Machine-learning estimates, not calculations

When C-site Sn with an adjacent C vacancy [-2] in 3C-SiC is calculated with surrogate HSE06, the migration barrier is 5.14 eV. We ran ML-predicted HSE06 on the Cr_i-Fe_i pair in zinc-blende GaSb (remark: shallow levels aren't counted) and found that its transition level above valence band (+2/+1) is 0.14 eV. We ran ML-estimated HSE06 on Zn on Zr's site next to interstitial H in Hf0.5Zr0.5O2 in hafnia's polar orthorhombic form, with Hf and Zr in alternate (001) planes (remark: shallow levels aren't counted) and found that its +2/+1 thermodynamic level (from VBM) is 0.42 eV. We ran estimated HSE06 on the Al-on-Si substitution and Ga occupying one O site side by side in alpha-quartz SiO2 (space group P3221) (remark: shallow levels aren't counted) and found that its thermodynamic charge transition level (-1/-2) from the valence band is 5.96 eV. When La on W's site next to Mg on W's site in bulk 2H-WS2 is calculated with surrogate HSE06, the energy gain upon La_W(0) + Mg_W(0) → La_W–Mg_W(0) is 1.72 eV. When a vacancy of Al next to a vacancy of Al in wurtzite AlN (space group P63mc) is calculated with ML-HSE06 (remark: shallow levels aren't counted), the transition level above valence band (-2/-3) is 3.07 eV. When Cr at an interstitial site adjacent to one Sb atom in place of a host Ge atom in germanium is calculated with surrogate HSE06, the binding energy with the Fermi level at mid-gap is -0.18 eV. We ran surrogate HSE06 on the C_i-H_i pair in monoclinic HfO2 (remark: shallow levels aren't counted) and found that its ε(+5/+3) referenced to the valence band edge is 2.35 eV. When a N atom occupying an O site next to a Cl_i interstitial in beta-Ga2O3 (space group C2/m) is calculated with ML-estimated HSE06 (remark: shallow levels aren't counted), the thermodynamic charge transition level (+2/+1) from the valence band is 1.49 eV. We ran ML-estimated r2SCAN on Ni in interstitial configuration in charge state +1 in SiGe (space group F-43m) (ordered zinc-blende) and found that its activation energy for migration is 0.31 eV. When a vacancy left by a missing Ga atom adjacent to the Al_In substitutional defect in crystalline InGaZnO4, with Ga and Zn ordered in rows is calculated with surrogate HSE06, the binding energy (positive if they attract) (Fermi level at the conduction band's bottom) is 0.07 eV. When the Sn_Ga-Be_i pair in wurtzite GaN is calculated with estimated HSE06, the binding energy (positive if they attract) (between neutral defects) is 0.06 eV. We ran estimated HSE06 on an interstitial Cr atom adjacent to the Li-on-Ga substitution in zinc-blende GaAs and found that its neutral complex dissociation energy is 2.49 eV. When the Nb_In-N_i pair in zinc-blende InP is calculated with estimated HSE06 (remark: shallow levels aren't counted), the 0/-1 level, VBM-referenced is 1.35 eV. We ran surrogate HSE06 on Hf in place of one Ti atom paired with substitutional Nb on the Ti sublattice in anatase TiO2 and found that its binding energy for E_F pinned at mid-gap is -0.05 eV. We ran surrogate HSE06 on a vacancy of O next to interstitial Li in wurtzite ZnO (space group P63mc) and found that its binding energy for E_F pinned at the valence band's top is -0.88 eV. We ran ML-HSE06 on the Ag_Si substitutional defect and Se occupying one Si site on neighbouring sites in silicon (remark: shallow levels aren't counted) and found that its transition level above valence band (+2/+1) is 0.02 eV. We ran ML-estimated HSE06 on C on Al's site next to interstitial Co in corundum (Al2O3) (remark: shallow levels aren't counted) and found that its (0/-2) level measured from the valence band maximum is 5.57 eV. We ran surrogate HSE06 on a Cl_i interstitial beside B substituting for Zr in monoclinic ZrO2 and found that its binding energy (Fermi level at the conduction band's bottom) is 0.93 eV. We ran ML-predicted HSE06 on diffusing Cd interstitials in the +2 charge state in bulk hexagonal BN and found that its migration enthalpy is 0.33 eV. When the Mg_Si-Be_i pair in Si2N2O (space group Cmc21) is calculated with ML-HSE06, the binding energy for all-neutral constituents is 8.07 eV. When a complex of a N_As substitution and a Nb_Al substitution in zinc-blende AlAs is calculated with surrogate HSE06, the pair binding energy at total charge +1 is 0.35 eV. When substitutional Al on the Ge site in the first coordination shell of one Ag atom in place of a host Ge atom in rutile GeO2 (space group P42/mnm) is calculated with ML-HSE06, the energy gain upon Ag_Ge(0) + Al_Ge(-1) → Ag_Ge–Al_Ge(-1) is 0.33 eV.